| Compound | Space group | System | Method | Remark | Formation energy for EF in the middle of the band gap [eV] |
|---|---|---|---|---|---|
| HgGa₄As₄Se | R3m | N atom occupying a Se lattice site, in the growth environment that most promotes this defect | ML-r2SCAN+rVV10 with HSE06 band edges | further charges may be stable | 2.70 |